Surrogate-model predictions

With ML-r²SCAN+rVV10, we obtain for P63/mmc Ti2InN(0001) on P42/mnm MoO2(101) a work per unit area to separate the interface into two free surfaces of 4.21 J m⁻².
With ML-r²SCAN+rVV10, we obtain for P41212 Ti5Si4(101) on C2/m HgCdO2(11-1) (remark: this method failed a lab check: work of separation) a work per unit area to separate the interface into two free surfaces of 3.76 J m⁻².
Calculations on Fm-3m HfN (100)/R-3m BaGeF6 (10-10) with ML-r²SCAN+rVV10 (remark: this method failed a lab check: work of separation) yield a work per unit area to separate the interface into two free surfaces of 1.45 J m⁻².
Calculations on P2_12_12_1 BaGeO3 (001)/C2/c Ta2O5 (100) with ML-r²SCAN+rVV10 yield a work per unit area to separate the interface into two free surfaces of 0.89 J m⁻².
Calculations on the K (110)–LaInO3 (001) interface with ML-r²SCAN+rVV10 (remark: this method failed a lab check: a work of adhesion's change between two substrates) yield a reversible work per unit area to separate the interface into two free surfaces of 1.04 J m⁻².
With ML-r²SCAN+rVV10, we obtain for Fm-3m LaH2(111) on P63/mmc RhTe(10-11) a work per unit area to separate the interface into two free surfaces of 2.08 J m⁻².
With ML-r²SCAN+rVV10, we obtain for Pnma IrGe (011)/I4_1/a BaWO4 (101) (remark: this method failed a lab check: work of separation) a work per unit area to separate the interface into two free surfaces of 0.63 J m⁻².
Calculations on P63/mmc C(0001) on P42/nmc Nb4O5(201) with ML-r²SCAN+rVV10 yield a work per unit area to separate the interface into two free surfaces of 0.37 J m⁻².